Estimates, from a fitted model

# ML-estimated band-gap energy [eV]; ML-estimated maximum zone-centre phonon frequency [cm⁻¹]; ML-estimated bulk modulus [GPa]; ML-estimated heat of formation [eV/atom]
Cl0.9Br0.1: 2.96 501 6.8 -0.17
BrC6F4IO [P2_1/c, #14]: 2.69 1875 9.3 -0.65
Sn4MgP6O24: 5.16 1225 89 -2.4
EuSnPbS4: 1.58 329 39.1 -1.1
AgTb2CsSe4: 1.73 191 45.5 -1.7
Sm2GeSO4: 3.39 745 114 -3.0
V4Cr2O11 [C2/c]: 0.95 833 137 -2.5
Cu2TeS3 [Pnma, #62]: 1.26 366 54 -0.19
IrMgO3 [Pnma, #62]: 0.43 678 203 -1.7
In2KCsS4: 3.21 351 25.5 -1.1
Bi3Ag6Er3K4S14: 1.56 302 45.1 -1.0
Sb2Se2.4S0.6 [Pnma, #62]: 1.20 271 29.6 -0.26
Hg0.05Pb0.95Br2: 3.51 154 22.5 -0.9
LiS2: 2.41 523 34.6 -0.75
Ir0.603Co0.067S2: 1.46 471 116 -0.46
dysprosium indate (DyInO3): 3.65 623 165 -2.9
Cd0.56Hg0.44Se: 0.74 195 52 -0.49
SnAlNaS4: 2.88 463 22.3 -1.0
La0.4Nd1.6S3: 2.29 324 77 -2.4
LuCuO3: 1.48 675 148 -2.3
GaSrGeH: 0.76 1143 50.0 -0.48
cobalt sesquisulfide (Co2S3): 0.52 403 104 -0.53
Cu1.755Ag0.195Zn1.1Sn0.96Se4: 1.02 240 60 -0.49
HBr0.5I0.5: 5.01 2052 6.7 -0.20